At the ML-r2SCAN and r2SCAN+rVV10 level, TbAgSe2 (P-421m) shows an electronic part of the relative permittivity (εel) of 7.9.
At the ML-r2SCAN level, NaScSn2O6 (P21/m) shows a r2SCAN electronic dielectric constant of 3.7.
According to ML-HSE06, TlFe(BO3)2 (R-3) has an electronic part of the relative permittivity (εel) of 4.2.
At the ML-HSE06 level, Rb2SrP2O7 (P-1) shows an electronic part of the relative permittivity (εel) of 2.4.
At the ML-r2SCAN and r2SCAN+rVV10 level, Al2TeS2 (Cc) shows an electronic part of the relative permittivity (εel) of 5.5.
According to ML-r2SCAN, In4SnS8 (R3m) has an electronic part of the relative permittivity (εel) of 6.6.
At the ML-HSE06 level, GdBiO3 (C2/c) shows an electronic part of the relative permittivity (εel) of 4.2.
At the ML-HSE06 level, SnZn3S4 (I-4) shows an electronic part of the relative permittivity (εel) of 6.5.
At the ML-r2SCAN level, Hf3Sn7O20 (Cmmm) shows an electronic part of the relative permittivity (εel) of 4.1.
At the ML-r2SCAN level, CaRu(BO3)2 (R-3) shows an electronic part of the relative permittivity (εel) of 4.6.
According to ML-r2SCAN, Cs14Sr17ZrTe21Se5 (Pm) has an electronic part of the relative permittivity (εel) of 4.3.
At the ML-HSE06 level, Ag5PSe4Cl2 (Amm2) shows an electronic part of the relative permittivity (εel) of 5.9.
At the ML-r2SCANh level, CaHgGe2O6 (Cmcm) shows an electronic part of the relative permittivity (εel) of 3.5.
At the ML-HSEsol level, NaGaGeAs2 (P21) shows an electronic part of the relative permittivity (εel) of 10.
According to ML-HSE06, BeZnSiO4 (P1) has an electronic part of the relative permittivity (εel) of 2.9.
At the ML-r2SCAN level, K3TmSiGeO7 (P63/mcm) shows a r2SCAN electronic dielectric constant of 3.0.